# Approximate values from a learned model (not simulated directly)

Compound & Functional & Remark & Ideal work of separation [J/m2] \\
\hline
Sr$_2$SnS$_4$(010) on top of SnO$_2$(101) & ML-r2SCAN+rVV10 & this method failed a lab check & 0.91 \\
Pm-3m YbHg(110) on Cmcm NiB(111) & ML-r2SCAN+rVV10 & this method failed a lab check & 2.59 \\
MgAl$_2$O$_4$(110) on top of TlBr(110) & ML-r2SCAN+rVV10 & this method failed a lab check & 0.81 \\
TaAs(001) on top of BaSnO$_3$(100) & ML-r2SCAN+rVV10 & this method failed a lab check & 3.59 \\
CaGa$_4$O$_7$(110) on top of Mg$_3$NF$_3$(100) & ML-r2SCAN+rVV10 & this method failed a lab check & 1.67 \\
TaN(10-10) [P-62m] on top of PdF$_4$(100) & ML-r2SCAN+rVV10 & this method failed a lab check & 5.77 \\
WC(11-20) on top of InGaP$_2$(100) [zincblende (110)] & ML-r2SCAN+rVV10 & this method failed a lab check & 2.53 \\
Sb$_2$Te$_3$(0001) on top of Ga(111) & ML-r2SCAN+rVV10 & this method failed a lab check & 0.59 \\
Cr(100) on top of MgPdF$_6$(21-3-2) & ML-r2SCAN+rVV10 & this method failed a lab check & 4.69 \\
KBr(100) on top of Ca$_2$Nb$_2$O$_7$(110) & ML-r2SCAN+rVV10 & this method failed a lab check & 0.35 \\
SiTe$_2$(0001) on top of cubic BN(100) & ML-r2SCAN+rVV10 & this method failed a lab check & 0.53 \\
Fm-3m SrTe(100) on Pm-3m YMg(100) & ML-r2SCAN+rVV10 & this method failed a lab check & 1.02 \\
PbSe(111) on top of Ge(100), fit 2 & ML-r2SCAN+rVV10 & this method failed a lab check & 0.80 \\
P42/n Zr3Si(110) on Pm-3m Ti3InN(110), fit 4 & ML-r2SCAN+rVV10 & this method failed a lab check & 4.15 \\
Pnnm FeAs2(101) on I4/m Hf5Te4(110) & ML-r2SCAN+rVV10 & this method failed a lab check & 1.61 \\
I4/mcm Ta2Ni(101) on Pnma IrSi(011) & ML-r2SCAN+rVV10 & this method failed a lab check & 4.57 \\
I-42d CuGaS2(110) on Fm-3m ZnF2(110) & ML-r2SCAN+rVV10 & this method failed a lab check & 0.90 \\
CaMg$_2$Sb$_2$(0001) on top of Mg(0001) & ML-r2SCAN+rVV10 & this method failed a lab check & 0.83 \\
Ho$_2$O$_2$Se(0001) on top of PbTe(100) & ML-r2SCAN+rVV10 & this method failed a lab check & 0.46 \\
CuGaTe$_2$(110) on top of K$_2$O(111) & ML-r2SCAN+rVV10 & this method failed a lab check & 0.33 \\
TiW(111) [bcc (111)] on top of Sr$_3$As$_4$(010) & ML-r2SCAN+rVV10 & this method failed a lab check & 2.80 \\
R-3m Bi2Te3(0001) on Pm-3m LaAlO3(110) & ML-r2SCAN+rVV10 & this method failed a lab check & 0.35 \\
Ge(110) on top of Ag$_3$Sn(001) & ML-r2SCAN+rVV10 & this method failed a lab check & 1.43 \\
Fm-3m BaF2(110) on Ia-3 Mg3P2(110) & ML-r2SCAN+rVV10 & this method failed a lab check & 1.06 \\
Cmc21 SrBi2Ta2O9(100) on R-3m GeSb2Te4(0001) & ML-r2SCAN+rVV10 & this method failed a lab check & 0.30 \\
Zr(10-11) on top of Sc$_2$Te$_3$(001) & ML-r2SCAN+rVV10 & this method failed a lab check & 1.87 \\
YSi(010) on top of Cu(111), fit 2 & ML-r2SCAN+rVV10 & this method failed a lab check & 2.27 \\
Cr(111) on top of Li$_3$Sb(111), fit 2 & ML-r2SCAN+rVV10 & this method failed a lab check & 1.82 \\
Ba$_2$BiSbO$_6$(11-20) on top of SrCO$_3$(101) & ML-r2SCAN+rVV10 & this method failed a lab check & 0.81 \\
AgGaTe$_2$(110) on top of InP(110), fit 3 & ML-r2SCAN+rVV10 & this method failed a lab check & 1.14 \\
In$_2$Ge$_2$O$_7$(010) on top of HgF$_2$(111) & ML-r2SCAN+rVV10 & this method failed a lab check & 1.18 \\
Pt$_3$Ge$_2$(100) on top of RbHoSe$_2$(0001) & ML-r2SCAN+rVV10 & this method failed a lab check & 0.53 \\